| Formula | Space group | Method | Remark | Result |
|---|---|---|---|---|
| VRh3 on InAlAs2(001) | - | ML-r2SCAN with HSE06 band edges | this method failed a lab check | n-type Schottky barrier 0.67 eV |
| TiRu2Cu9 | R-3m, no. 166 | ML-r2SCAN | - | heat of formation 0.03 eV/atom |
| Li3Ni4Sn11 | Amm2, no. 38 | ML-r2SCAN | - | intrinsic resistivity at 300 K 31.3 μΩ cm |
| Zr2MoIn | Fm-3m | ML-r2SCAN | - | heat of formation -0.19 eV/atom |